Machine-learning estimates.

ML-r2SCAN+rVV10 gives tantalum-boron-hydrogen glass (21 at.% Ta, 29 at.% B and 50 at.% H, ρ = 1.751 g/cm³) (remark: a learned potential made the glass) a Young's modulus of 114 GPa.
ML-r2SCAN+rVV10 gives amorphous Ta78Nb17Sc5 oxide (remark: a learned potential made the glass) a Young's modulus of 88 GPa.
ML-r2SCAN+rVV10 predicts that Si32.8Sr6.7O36.9N23.6 glass (remark: a learned potential made the glass) has a Young's modulus of 109 GPa.
ML-r2SCAN+rVV10 predicts that 53TeO2·47ZrO2 glass (remark: a learned potential made the glass) has a Young's modulus of 65 GPa.
ML-r2SCAN+rVV10 predicts that amorphous Ge27Ga11Te62 (remark: a learned potential made the glass) has a Young's modulus of 24.5 GPa.
ML-DFT (r2SCAN) predicts that amorphous Fe77Si10B7Mo6 (remark: a learned potential made the glass; the modulus is about 15% above a fully relaxed glass's) has a Young's modulus of 155 GPa.
ML-r2SCAN+rVV10 predicts that aluminum-carbon-hydrogen glass (33 at.% Al, 55 at.% C and 12 at.% H, ρ = 2.249 g/cm³) (remark: a learned potential made the glass) has a Young's modulus of 173 GPa.
ML-r2SCAN+rVV10 predicts that Si0.78Ba0.22O0.817N0.642 glass (remark: a learned potential made the glass) has a Young's modulus of 94 GPa.
ML-DFT (r2SCAN) gives glassy nickel-tungsten-boron (60 at.% Ni, 19 at.% W and 21 at.% B) (remark: a learned potential made the glass; the modulus is about 15% above a fully relaxed glass's) a Young's modulus of 172 GPa.
ML-r2SCAN+rVV10 gives Al22Hf11.9Mg4.6O61.5 glass (remark: a learned potential made the glass) a Young's modulus of 150 GPa.
ML-r2SCAN+rVV10 predicts that gallium-hafnium-tellurium glass (28 at.% Ga, 16 at.% Hf and 56 at.% Te) (remark: a learned potential made the glass) has a Young's modulus of 34.8 GPa.
ML-r2SCAN+rVV10 gives amorphous Si13Se73S14 (remark: a learned potential made the glass) a Young's modulus of 11.2 GPa.
ML-r2SCAN+rVV10 gives Si32.5Mg12O12.2N43.2 glass (remark: a learned potential made the glass) a Young's modulus of 196 GPa.
ML-r2SCAN+rVV10 gives Na22.4Si18K8.3O51.3 glass (remark: a learned potential made the glass) a Young's modulus of 41.9 GPa.
ML-r2SCAN+rVV10 gives zirconium-arsenic-selenium glass (44 at.% Zr, 30 at.% As and 26 at.% Se) (remark: a learned potential made the glass) a Young's modulus of 77 GPa.
ML-r2SCAN+rVV10 gives Si30.7Sr15.1O9.8N44.5 glass (remark: a learned potential made the glass) a Young's modulus of 126 GPa.
ML-r2SCAN+rVV10 gives Al33.6La11.2O30.9N24.3 glass (remark: a learned potential made the glass) a Young's modulus of 135 GPa.
ML-r2SCAN+rVV10 gives Zr17.2Hf7.7Al6.7Y3.5O65 glass (remark: a learned potential made the glass) a Young's modulus of 141 GPa.
ML-r2SCAN+rVV10 predicts that silver-tellurium-selenium glass (4 at.% Ag, 77 at.% Te and 19 at.% Se) (remark: a learned potential made the glass) has a Young's modulus of 20.3 GPa.
ML-r2SCAN+rVV10 gives Ti17.2Ga16.8Ta1.8O64.2 glass (remark: a learned potential made the glass) a Young's modulus of 113 GPa.
ML-r2SCAN+rVV10 predicts that 74GeO2·22ZrO2·4BaO glass (remark: a learned potential made the glass) has a Young's modulus of 63 GPa.
ML-DFT (r2SCAN) predicts that glassy cobalt-chromium-boron (66 at.% Co, 7 at.% Cr and 27 at.% B) (remark: a learned potential made the glass; the modulus is about 15% above a fully relaxed glass's) has a Young's modulus of 196 GPa.
ML-r2SCAN+rVV10 predicts that amorphous Si76Cu18B6 oxide (remark: a learned potential made the glass) has a Young's modulus of 60 GPa.
ML-r2SCAN+rVV10 predicts that Si0.349C0.419N0.233:H glass (14 at.% H, ρ = 2.419 g/cm³) (remark: a learned potential made the glass) has a Young's modulus of 180 GPa.